Formula & Functional & Grain-boundary segregation free energy ΔG_seg [eV] \\
\hline
B in Al at 750 K & ML-r²SCAN & -0.77 \\
Mg in the Cu matrix (T = 600 K) & ML-r²SCAN & -0.46 \\
Bi in the Ta matrix (T = 550 K) & ML-r²SCAN & -0.74 \\
Li in the W matrix (T = 450 K) & ML-r²SCAN & -0.84 \\
I in the Co matrix (T = 600 K) & ML-r²SCAN & -1.27 \\
Nb in the Ru matrix (T = 450 K) & ML-r²SCAN & -0.33 \\
Pt in the Rh matrix (T = 850 K) & ML-r²SCAN & -0.21 \\
Br in the Ag matrix (T = 500 K) & ML-r²SCAN & -0.55 \\
Be solute in hcp Co at 900 K & ML-r²SCAN & -0.28 \\
Tl in the Cu matrix (T = 400 K) & ML-r²SCAN & -0.77 \\
Rh in the Cu matrix (T = 900 K) & ML-r²SCAN & -0.13 \\
Tc in Co at 550 K & ML-r²SCAN & -0.24 \\
Re in the Pt matrix (T = 600 K) & ML-r²SCAN & -0.01 \\
Mg in the Cu matrix (T = 400 K) & ML-r²SCAN & -0.50 \\
O in the Al matrix (T = 850 K) & ML-r²SCAN & -0.30 \\
Sn in the Ta matrix (T = 750 K) & ML-r²SCAN & -0.43 \\
Cr in the Ta matrix (T = 700 K) & ML-r²SCAN & -0.62 \\
Ga in Ti at 700 K & ML-r²SCAN & -0.25 \\
In in the Rh matrix (T = 500 K) & ML-r²SCAN & -0.54 \\
Sr in the Ir matrix (T = 550 K) & ML-r²SCAN & -2.29 \\
As in the Ir matrix (T = 600 K) & ML-r²SCAN & -1.13 \\
Hf in the Cu matrix (T = 800 K) & ML-r²SCAN & -0.83 \\
Re in Ni at 500 K & ML-r²SCAN & -0.15 \\
Au in the Cu matrix (T = 900 K) & ML-r²SCAN & -0.32 \\